compound & space group & case & functional & remark & result \\
\hline
amorphous Si60Nb40 oxide & - & - & ML-r²SCAN+rVV10 & a learned potential made the glass & formation energy -2.9 eV/atom \\
Tl(BrO3)3 & R-3 & - & ML-r²SCAN+rVV10 & without LO-TO splitting & top optical phonon 889 cm-1 \\
CaZnSe2 & P3m1 & - & ML-r²SCAN+rVV10 & - & mean electron mass 0.19 m_e \\
orthorhombic Y$_{24}$NbAlCo$_{11}$AgSn$_{2}$ & Cmmm & - & ML-r²SCAN & - & predicted band gap 0.0 eV \\
monoclinic Sr$_{7}$Mn$_{6}$O$_{19}$ & C2/m & - & ML-HSE & - & hole mass 9 m_e \\
trigonal MnPd$_{12}$Au$_{8}$In$_{3}$ & P3m1 & - & ML-r²SCAN & - & plasma frequency 4.9 eV \\
glassy Hf$_{0.59}$Ba$_{0.19}$Zr$_{0.12}$Si$_{0.1}$O$_{1.185}$N$_{0.416}$ & - & - & ML-r²SCAN with HSE06's shift & a learned potential made the glass; this method failed a lab check & predicted Tauc gap 3.8 eV \\
diamond (111) with a V$_{2}$H overlayer & - & - & ML-r²SCAN & - & interface energy 2.5 J/m² \\
Zr5Si2Pd3Se2 & C2 & - & ML-r²SCAN & - & energy of formation -1.0 eV/atom \\
orthorhombic PbS$_{3}$O$_{10}$ & Pbcn & - & ML-r²SCAN & - & mean electron mass 1.5 m_e \\
Ag(001) on SrF2(110) (fluorite structure) & - & - & ML-r²SCAN+rVV10 with HSE06 band edges & - & electron barrier 4.0 eV \\
cubic Pd$_{3}$In$_{7}$ & Im$\bar{3}$m & indium–palladium anti-site defect pair, charge: 0 & ML-r²SCAN & - & energy to exchange two nearby atoms 1.9 eV \\
cubic Ce$_{3}$Sb$_{2}$Se & F$\bar{4}$3m & (110) surface plane & ML-r²SCAN & - & surface energy 0.7 J/m2 \\
trigonal Y$_{7}$ScS$_{2}$O$_{10}$ & P31m & - & ML-r²SCAN & - & hole mass 1.7 m_e \\
tetragonal Sr$_{3}$ScFe$_{3}$PtO$_{10}$ & I$\bar{4}$ & - & ML-r²SCAN+U & - & energy of formation -2.4 eV/atom \\
La4Ti3O8S4 & C2 & - & ML-GGA-PBEsol & - & shear modulus 54 GPa \\
monoclinic SrCa$_{3}$Mn$_{8}$O$_{16}$ & P2$_{1}$/m & - & ML-r²SCAN+U & - & bulk modulus 138 GPa \\
monoclinic Mg$_{2}$Si$_{2}$NP$_{3}$ & C2 & palladium substituting for magnesium & ML-r²SCAN with HSE06 band edges & further charges may be stable & transition level above valence band (+1/0) 0.5 eV \\
monoclinic GeTe$_{2}$S$_{6}$ & C2/m & (010) surface plane, from the bulk band edges & ML-HSE & - & ionization energy 6.1 eV \\
I4/mmm In(101) on F-43m ZnSe(110), fit 2 & - & - & ML-r²SCAN+rVV10 with HSE06 band edges & this method failed a lab check & electron barrier 1.0 eV \\
glassy 71Ga$_{2}$O$_{3}$–29Al$_{2}$O$_{3}$ (mol%) & - & - & ML-r²SCAN+rVV10 & a learned potential made the glass & formation energy -2.3 eV/atom \\
cubic gold & Fm$\bar{3}$m & dilute Mn dopant & ML-r²SCAN & - & heat of solution from its element -0.9 eV \\
B-terminated W$_{2}$B (001) covered by Ba (110) & - & - & ML-r²SCAN+rVV10 & this method failed a lab check & work of separation 2.1 J/m² \\
tetragonal Zr$_{9}$Ta$_{3}$Re$_{32}$Al$_{14}$ & P4mm & - & ML-r²SCAN & - & predicted band gap 0.0 eV \\
P3CuSiSe7 & P63 & P vacancy, in the growth that favours it most & ML-r²SCAN+rVV10 with HSE06 band edges & further charges may be stable & formation energy with Fermi level in mid gap 1.5 eV \\
monoclinic AgGeSiP$_{3}$ & Cm & oxygen substituting for phosphorus & ML-HSE & further charges may be stable & transition level above valence band (0/-1) 0.0 eV \\
O-terminated diamond (001) with an ErBi overlayer & - & - & ML-r²SCAN & - & interface energy -4.5 J/m² \\
hexagonal LaAl$_{3}$C$_{3}$ & P6$_{3}$/mmc & - & ML-r²SCAN & - & phonon-limited resistivity at 300 K 89 μΩ cm \\
LuMoN3 & C2/c & - & ML-r²SCAN & without LO-TO splitting & top optical phonon 991 cm-1 \\
monoclinic EuVO$_{2}$(O$_{2}$) & Cm & - & ML-r²SCAN & - & energy of formation -2.9 eV/atom \\
orthorhombic Ba$_{2}$InSnSe$_{5}$ & Cmc2$_{1}$ & - & ML-r²SCAN+rVV10 & - & energy of formation -1.4 eV/atom \\
OsO2 on AlGaN2(000-1) & - & - & ML-r²SCAN & - & interface energy -2.3 J/m² \\